According to ML-r2SCAN+rVV10, cubic BN(110) on a ScNbO4(110) substrate has an interface dipole (ID) of 1.67 eV.
At the ML-r2SCAN+rVV10 level, cubic CdS(110) on a Cu2CdSiTe4(001) substrate shows an interface dipole (ID) of 0.42 eV.
At the ML-r2SCAN+rVV10 level, Fm-3m Pb(110) on R3m InSe(0001) shows an interface dipole (ID) of -0.43 eV.
At the ML-r2SCAN+rVV10 level, BaMg2As2(0001) on a Zn3Mo2O9(001) substrate, lattice match 3 shows an interface dipole (ID) of -0.49 eV.
At the ML-r2SCAN+rVV10 level, BaAu2P4(001) on a Ba2ZnAs2(010) substrate shows an interface dipole (ID) of 2.15 eV.
According to ML-r2SCAN+rVV10, P63/mmc LiO(10-12) on I41/amd TbPO4(110) has an interface dipole (ID) of -1.23 eV.
According to ML-r2SCAN+rVV10, P21/m Bi2In4S9(100) on P21/c NdCuS2(001) has an interface dipole (ID) of 0.08 eV.
At the ML-r2SCAN+rVV10 level, PtIn2(111) on a KAs(001) substrate shows an interface dipole (ID) of 2.58 eV.
According to ML-r2SCAN+rVV10, Fm-3m SrO(100) on Immm Rb2PtS2(011) has an interface dipole (ID) of 0.50 eV.
According to ML-r2SCAN+rVV10, LiC(112) on a B(11-20) substrate has an interface dipole (ID) of -0.96 eV.
At the ML-r2SCAN+rVV10 level, SrSnO3(001) on a SrS(100) substrate shows an interface dipole (ID) of 0.85 eV.
At the ML-r2SCAN+rVV10 level, Te(10-10) on a BaCu2S2(001) substrate shows an interface dipole (ID) of -0.42 eV.